Estimates, from a fitted model

# ML-estimated lattice thermal conductivity [W/(m K)]; ML-estimated bulk modulus [GPa]; ML-estimated formation enthalpy [eV/atom]
PbS₀.₈Se₀.₂ (space group Fm3̄m) | 1.46 53 -0.50
Mn2Pd2Pb | 2.12 90 -0.35
Cu3Bi7Ge | 0.94 47 0.05
H₆CdC₄S₆ | 1.09 11 -0.04
ErNiP | 6.4 120 -1.25
SiAg3P7 | 1.71 72 -0.13
Ir0.01Zn0.99Sb2 | 3.48 45 -0.12
Cu0.0095Ag0.0005Bi2S3 | 1.01 37 -0.30
La₀.₉₁Ni₀.₂Fe₃.₈Sb₁₁.₉₇ | 1.41 90 -0.22
Pb₀.₇₈Sn₀.₂₂S (space group Pnma) | 0.65 39 -0.50
La2Ge0.05In0.95Ru | 1.75 60 -0.50
V₃Si₀.₆Ga₀.₄ (space group Pm3̄n) | 15.3 180 -0.39
Ge2Cr | 3.52 120 -0.04
HoCu₅Sn | 2.60 110 -0.28
LuAuSn₀.₂Al₀.₈ | 3.50 110 -0.80
GeSb₄S₇ | 1.03 30 -0.30
MgSnAs₂ | 8.7 54 -0.37
BaAg₂Te₂ | 0.498 39 -0.88
LaCo₀.₅₀₄Cu₀.₂₁₆Bi₁.₉₁ (space group P4/nmm) | 1.21 66 -0.63
Rb₂Zn₅P₄ | 2.20 44 -0.48
HfPI | 3.70 31 -1.18
Ba₂Zn₃NiP₄ | 3.19 64 -0.81
OsC3 | 127 330 0.23
ScAgSe₂ | 0.84 61 -1.24
Ta0.81Co0.75Mn0.25Sb (space group F-43m) | 3.29 150 -0.29
ordered CrSb₀.₅P₀.₅ (space group P6₃/mmc) | 9.4 110 -0.29
Eu₃Ge₂As₄ | 1.87 48 -0.94
TeO | 3.94 34 -0.81
Ba₃GaSb₃ | 0.81 31 -1.03
YbMg₁.₉₅Cd₀.₀₅Sb₂ | 2.50 42 -0.80
IHo₃Sb₂ | 3.74 59 -1.33
Sr2BeP2 | 2.73 54 -1.05